Estimates for ideal, clean interfaces

YSb (100) [Fm-3m] on BaNb4O6 (001) [P4/mmm] by surrogate r2SCAN+rVV10 -> work of separation 1.4 J/m²
NbN (10-11) [P-6m2] on YSi (010) [Cmcm] by surrogate r2SCAN+rVV10 -> work of separation 3.1 J/m²
Na (110) deposited on zinc blende-structured SiC (110) by surrogate r2SCAN+rVV10 (remark: this method failed its lab check) -> work of separation 1.2 J/m²
Cmcm YSi(010) on P-6m2 TaN(10-10) by surrogate r2SCAN+rVV10 -> work of separation 2.2 J/m²
FePt (001) [P4/mmm] on NbIr3 (111) [Pm-3m] by surrogate r2SCAN+rVV10 -> work of separation 5 J/m²
Nb3Al2C (110) [P4_132] on Lu2Sn2O7 (110) [Fd-3m] by surrogate r2SCAN+rVV10 (remark: this method failed a lab check: work of separation) -> work of separation 2.5 J/m²
BiO2 (100) [C2/c] on Ba3As2O8 (0001) [R-3m] by surrogate r2SCAN+rVV10 -> work of separation 0.8 J/m²
TiTc (100) [Pm-3m] on W (111) [Im-3m] by surrogate r2SCAN+rVV10 -> work of separation 5.8 J/m²